Estimated by a model fitted to DFT

Crystal, Method, Remark, Result
Al3Sc (111) bonded to NaTaO3 (010) (orthorhombic perovskite structure), estimated r2SCAN+rVV10, this method failed a lab check: a work of adhesion's change between two substrates, separation work 0.8 J/m^2
Fm-3m K2O(111) on R-3m TlSbTe2(0001), estimated r2SCAN+rVV10, -, ideal work of separation (W_sep) 0.5 J/m^2
HfGe2 (021) (Cmcm)/Re (0001) (P63/mmc) interface, estimated r2SCAN+rVV10, -, ideal work of separation (W_sep) 3.5 J/m^2
Nb3B4 (101) (Immm)/Nb3Se4 (10-10) (P63/m) interface, estimated r2SCAN+rVV10, -, ideal work of separation (W_sep) 2.2 J/m^2
P63/mmc Hf(10-11) on I4/mcm CuAl2(211), estimated r2SCAN+rVV10, -, ideal work of separation (W_sep) 3.5 J/m^2
Zr (0001) bonded to LiYF4 (112) (scheelite structure), estimated r2SCAN+rVV10, this method failed a lab check: a work of adhesion's change between two substrates, separation work 0.9 J/m^2
Co (10-11) (P63/mmc)/IrO2 (101) (P42/mnm) interface, estimated r2SCAN+rVV10, -, ideal work of separation (W_sep) 3.4 J/m^2
Au (111) bonded to LaInO3 (100) (orthorhombic perovskite structure), estimated r2SCAN+rVV10, this method failed a lab check: a work of adhesion's change between two substrates, separation work 0.9 J/m^2